Properties predicted by machine learning (not calculations)

At the ML-r2SCAN+rVV10 level, a-Ge47Sb3Se30Te20 (remark: a learned potential made the glass) shows a modulus of elasticity of 29.1 GPa.
According to ML-r2SCAN+rVV10, a-As4Ga10Sn5Se81 (remark: a learned potential made the glass) has a modulus of elasticity of 16.7 GPa.
According to ML-r2SCAN+rVV10, a-In0.98W0.02O0.687N0.562 (remark: a learned potential made the glass) has a modulus of elasticity of 102 GPa.
According to ML-DFT-r2SCAN, W63Mg37 metallic glass (remark: a learned potential made the glass; the modulus is about 15% above a fully relaxed glass's) has a modulus of elasticity of 117 GPa.
At the ML-r2SCAN+rVV10 level, a-Hf0.85Zr0.15O0.858N0.761 (remark: a learned potential made the glass) shows a modulus of elasticity of 164 GPa.
According to ML-r2SCAN+rVV10, amorphous 70.2Bi2O3-22.1Y2O3-7.7MgO (mol%) (remark: a learned potential made the glass) has a modulus of elasticity of 49.7 GPa.
According to ML-r2SCAN+rVV10, amorphous Si64Mg27P5Ti4 oxide (remark: a learned potential made the glass) has a modulus of elasticity of 76 GPa.
According to ML-r2SCAN+rVV10, amorphous Sc49Se51 (remark: a learned potential made the glass) has a modulus of elasticity of 66 GPa.
At the ML-DFT-r2SCAN level, a-Fe30Co26P24B20 (remark: a learned potential made the glass; the modulus is about 15% above a fully relaxed glass's) shows a modulus of elasticity of 178 GPa.
At the ML-r2SCAN+rVV10 level, amorphous Ni80Zr20 oxide (remark: a learned potential made the glass) shows a modulus of elasticity of 114 GPa.
At the ML-r2SCAN+rVV10 level, a-Si27Se21S27Te25 (remark: a learned potential made the glass) shows a modulus of elasticity of 12.9 GPa.
According to ML-r2SCAN+rVV10, amorphous 63B2O3-32Nb2O5-5K2O (mol%) (remark: a learned potential made the glass) has a modulus of elasticity of 44.3 GPa.